Surrogate-model predictions

ML-estimated HSE06 predicts that a single Sn atom replacing Si paired with the F-on-C substitution at nearest-neighbour distance in 4H-SiC (remark: shallow levels aren't counted) has a ε(0/-1) measured down from the conduction band edge of 0.21 eV. estimated HSE06 gives Ta on the Hf sublattice in the first coordination shell of W occupying one Hf site in monoclinic HfO2 an energy released by the reaction Ta_Hf(0) + W_Hf(0) → Ta_Hf–W_Hf(0) of 0.11 eV. ML-estimated HSE06 predicts that a Ta atom occupying an Al site beside a Hf atom occupying an Al site in θ-Al2O3 (remark: shallow levels aren't counted) has a +1/0 level relative to the VBM of 5.17 eV.